Rough figures, taken from calculations and perturbed at random.

[approximate DFT-r2SCAN] The energy of the lowest-lying structure found with net charge -3 and pair distance 4.37 Å, referenced to the closest pair for F on the O site complexed with a Zr monovacancy in zircon-type O4SiZr is 1.30 eV.
Next is Zn on In's site next to Zn on In's site in bixbyite In2O3 (Ia-3) (remark: the host may rearrange around Zn_In–Zn_In(+2); the host may rearrange around Zn_In–Zn_In(+1)), where approximate DFT-HSE06 puts the (+/2+) charge transition level below the CBM at 2.25 eV.
At the approximate r2SCAN+rVV10 with HSE06 band edges level, the valence band offset ΔEv (positive if lower in the substrate) for hexagonal CdSe(10-10) deposited on orthorhombic Al2TiO5(011) is about 1.8 eV.
Note that the approximate r2SCAN with HSE06 band edges Schottky barrier to the conduction band for InAs(001) with an YPt3 overlayer (remark: this method failed its lab check) is -0.4 eV.
Note that the approximate DFT-r2SCAN dopant energy at the interface relative to that in bulk Al0.5Ga0.5As for Cd substituting for Al or Ga at the Al0.5Ga0.5As/GaAs(001) interface (1.56×10¹⁴ per cm²) is -0.08 eV.
With approximate dielectric-dependent hybrid+SOC, the conduction band offset ΔEc (positive if lower in the first layer) for β-Al1.5In0.25Ga0.25O3/β-AlGaO3 on β-Ga2O3(010) is about 0.38 eV.
The approximate DFT-r2SCAN value of the GB segregation free energy for the Au host with Ca solute at T = 900 K is -0.3 eV.
For the 2D heterostructure Mg(OH)2/MoTe2, the conduction band offset ΔEc (positive if lower in the bottom layer) at the approximate r2SCAN+rVV10 with HSE06 band edges level of theory is about 2.97 eV.
Method: approximate DFT-HSE06; property: dopant energy at the interface relative to that in bulk GaAs; structure: Na as an interstitial at the interface of GaAs on Ge(001) (1.55×10¹⁴ per cm²); value: -0.18 eV.
Going by approximate DFT-r2SCAN, the dopant energy at the interface relative to that in bulk GaSb for substitutional Sc on the Ga site at the InAs/GaSb(001) interface (1.33×10¹⁴ per cm²) should be about -0.05 eV.
Approximate DFT-r2SCAN | Be on In's site next to a vacancy of P in zinc-blende InP (F-43m) | metastable (+/2+) charge transition level above the VBM | about 0.3 eV
Approximate DFT-r2SCAN predicts the activation energy for diffusion for migration of the Pd_Nb–V_Nb pair in Nb to be about 3.8 eV.
Going by approximate DFT-r2SCAN, the energy barrier for migration within the (0 0 1) plane for diffusion of interstitial F in bulk 2H-Se2W (q=-1) (remark: r2SCAN's barrier changed by -0.10 eV from the smaller supercell to the larger, so it may not be converged in the cell's size) should be about 1.61 eV.
When the B-doped a-Ti0.33(Si,Ge)0.67/Si0.5Ge0.5 interface (sample 4, dopant on Si site 2 in layer 1, coordination 2 Ti + 2 Ge + 2 Si) is treated with approximate r2SCAN (VASP, relaxed), the change in electron barrier height (ΔΦB,n) is 0.0 eV.
